Within ML-r2SCAN, CeYMn8Nb2 [Cmm2] is found to have a lowest of the three principal unscreened plasma energies of 1.28 eV.
Cu2FeMnSe4 [#121] was studied in ML-r2SCAN, where its energy by which FM order is favored over the best competing order equals -102 meV per magnetic atom.
TcCCl3 [#2] was studied in ML-r²SCAN+rVV10, where its energy separation ΔE to the next valence band equals 0.009 eV.
Within ML-r2SCAN, LaRh2Cu4 [#139] is found to have an Im ε_inter at ħω = 5 eV of 7.33.
K3RbRe4S4O12 [C2/c] was studied in ML-r²SCAN+rVV10, where its atomic volume equals 18.9 Å³ per atom.
Within ML-r2SCAN, CaRuRhBa2 [#119] is found to have a luminous transmittance of a 10 nm thick film of 30.4 %.
Within ML-r2SCAN, ordered ScCuSiAsSe1.5S2.5 [#14] is found to have an electron effective mass along the c axis of 2.11 m0.
orthorhombic OsSb2 (010)/tetragonal Zr3GeO8 (101), lattice match 2 was studied in ML-r²SCAN+rVV10 with HSE06 band edges, where its conduction band offset (OsSb2 relative to Zr3GeO8) equals -2.16 eV.
Within ML-r2SCAN, yttrium monohydride [#51] is found to have an Im ε_inter at ħω = 1.25 eV of 11.5.
TiRuIrPt [#47] was studied in ML-r2SCAN, where its atomic volume equals 14.2 Å³ per atom.
SrYCoSi4Rh [#63] was studied in ML-r2SCAN, where its real relative permittivity (n² − k²) at 633 nm equals 0.9.
Y8NiGa2 [#12] was studied in ML-r2SCAN, where its largest intraband plasma frequency equals 1.98 eV.
Within ML-r²SCAN+rVV10 shifted to the HSE06 gap, C6H6SrCl2N4 [P21/c] is found to have a direct absorption coefficient at 589 nm of 0.0 per μm.
Within ML-r2SCAN, Cu2RhIr [I-4m2] is found to have an Im ε_inter at ħω = 1.5 eV of 45.7.
Within ML-r2SCAN, OsCd(AsO4)2 [#119] is found to have a hole effective mass along [001] of 6.2 m0.
K2MgSnO4 [#82] was studied in ML-r2SCAN, where its F_vib(1000 K) equals -284 meV/atom.